Machine-learning estimates for known or invented materials (not first-principles results):

Within ML-HSE06 hybrid DFT, TaMoMgO₆ (space group P4₂nm, tetragonal) is found to have a predicted bandgap energy of 2.06 eV.
NiSi(001) deposited on AlGaN₂(010) [wurtzite (10-10)] was studied in ML-r2SCAN+rVV10 with HSE06 band edges (remark: this method failed a lab check), where its Schottky barrier height for electrons equals 1.84 eV.
Within ML-r2SCAN+rVV10 with HSE06 band edges, KLaO₂(0001)/TiO₂(100) (P4₂/mnm) is found to have a VBO (KLaO₂ relative to TiO₂) of 2.41 eV.
a film of Pd₃Zr on amorphous HfO₂ was studied in ML-r2SCAN meta-GGA (remark: a learned potential made the glass), where its ideal work of separation with unrelaxed surfaces equals 2.02 J/m².
CaSc₂N₃ (space group I4/mmm, tetragonal) was studied in ML-r2SCAN, quasi-harmonic to first order, where its r2SCAN-calculated average linear thermal expansivity at T = 300 K equals 10.2 ×10⁻⁶ K⁻¹.
Within ML-r2SCAN meta-GGA, the (100) IrP₂O₇ surface (space group P1̄, triclinic) is found to have an ionisation energy of 7.53 eV.
the (104) ordered Sn₀.₅Si₀.₅O₂ surface (space group P2₁, monoclinic) was studied in ML-r2SCAN meta-GGA, where its ionisation energy equals 7.84 eV.
Within ML-r2SCAN meta-GGA, TlIrNiSrGe (space group P4/nmm, tetragonal) is found to have a G of 36.7 GPa.
Within ML-r2SCAN meta-GGA, Fe₃MnSi₃C₂ (space group P6₃/mmc, hexagonal) is found to have a G of 125 GPa.
Within ML-r2SCAN meta-GGA, amorphous Hf75Zr15Ni10 oxide (remark: a learned potential made the glass) is found to have a zero-frequency dielectric constant of 19.9.
Within ML-r2SCAN meta-GGA, magnesium dititanate (space group C2/c, monoclinic) is found to have a static k value of 33.9.
amorphous 62.7TiO₂·28.7Ta₂O₅·4.7La₂O₃·4SiO₂ was studied in ML-r2SCAN+rVV10 (remark: a learned potential made the glass), where its material density equals 5.94 g/cm³.
amorphous Si₉As₁₀Sb₄₃Te₁₉S₁₉ was studied in ML-r2SCAN+D3 (remark: a learned potential made the glass), where its predicted band gap (tail states excluded) equals 1.19 eV.
Within ML-r2SCAN with HSE06 band edges, C on As's site in CuGa2AsSe2 (space group I-4m2) (remark: further charges may be stable) is found to have a (0/-) charge transition level above the VBM of 0.03 eV.
the (111̄) ZrMnO₄ surface (space group P2/c, monoclinic) (from the bulk band edges) was studied in ML-HSE06 hybrid DFT, where its ionisation energy equals 8.14 eV.
UPr₃O₆Cl₃ (space group P6₃/m, hexagonal) was studied in ML-r2SCAN meta-GGA, where its αV/3 at 300 K equals 15.0 ×10⁻⁶ K⁻¹.
Ag(110) deposited on Ag₃AsSe₃(112̄0) was studied in ML-r2SCAN+rVV10 with HSE06 band edges (remark: this method failed a lab check), where its Schottky barrier height for electrons equals 0.91 eV.
Within ML-r2SCAN+rVV10 with HSE06 band edges, KF(100)/K₂Pt(110) is found to have a VBO (KF relative to K₂Pt) of -5.05 eV.
Within ML-r2SCAN meta-GGA, dilute-limit Ba incorporation in fcc gold is found to have a solution energy referenced to the solute's elemental chemical potential of -0.27 eV.
The (001) surface of Sr2AuZn6 (space group P4/nmm) was studied in ML-r2SCAN meta-GGA, where its work function φ equals 2.36 eV.
Within ML-r2SCAN+rVV10, the (110) surface of Na5MoO4N (space group Cmc21) is found to have an ionisation energy of 4.06 eV.
BiV₁₂SbAsP (space group I4̄m2, tetragonal) was studied in ML-r2SCAN meta-GGA (remark: without LO-TO splitting), where its maximum zone-center phonon frequency (no LO-TO splitting) equals 378 cm⁻¹.
Zr₃FeI₃ (space group P2₁/m, monoclinic) was studied in ML-r2SCAN+rVV10, where its bare plasma frequency ωpl equals 1.25 eV.
CrY₃O₆ (space group R3̄, rhombohedral) was studied in ML-r2SCAN meta-GGA (remark: without LO-TO splitting), where its maximum zone-center phonon frequency (no LO-TO splitting) equals 637 cm⁻¹.
1L Sb₂Te₃ on a Pd(100) electrode was studied in ML-r2SCAN+rVV10 with HSE06 band edges (remark: this method failed a lab check), where its Schottky barrier height for electrons equals 0.03 eV.
amorphous (La₂O₃)₀.₆₇(Al₂O₃)₀.₂₄(Sc₂O₃)₀.₀₉ was studied in ML-r2SCAN with HSE06's shift (remark: a learned potential made the glass; this method failed a lab check), where its predicted Tauc gap equals 5.27 eV.
Within ML-r2SCAN with HSE06's shift, amorphous 77.5SiO₂·17.8TiO₂·4.7B₂O₃ (remark: a learned potential made the glass; this method failed a lab check) is found to have a predicted Tauc gap of 5.05 eV.
A neutral rhodium vacancy defect (v_Rh) in In₂Rh₂Au (space group I4/mmm, tetragonal) (Rh-rich) was studied in ML-r2SCAN meta-GGA, where its formation enthalpy equals 0.38 eV.
Ru₃SnNi₂Cu₄In₂ (space group P6̄m2, hexagonal) was studied in ML-r2SCAN meta-GGA, where its bare plasma frequency ωpl equals 3.70 eV.
Within ML-r2SCAN+rVV10, C₆H₆Cl₂HgN₂O (space group P1̄, triclinic) is found to have a hole eff. mass of 4.4 m_e.
the (0001) Mg₂Sb₂Te₅ surface (space group P3̄m1, trigonal) was studied in ML-r2SCAN meta-GGA, where its surface energy per unit area equals 0.05 J/m².
Cs8Fe8SnSi15O48 (space group P1) was studied in ML-r2SCAN+U, where its formation energy equals -2.61 eV per atom.